## Ta5Te4Ni in Immm
ML-DFT-r2SCAN results
K: 52 GPa

## AgGe6Bi in Pmm2
ML-DFT-r2SCAN results
K: 58 GPa

## copper cadmium indium selenide (CuCd2InSe4) in Cm
ML-r2SCAN+rVV10 results
K: 55 GPa

## beryllium chromium silicide (Be9Cr9Si14) in P21/m
ML-DFT-r2SCAN results
K: 160 GPa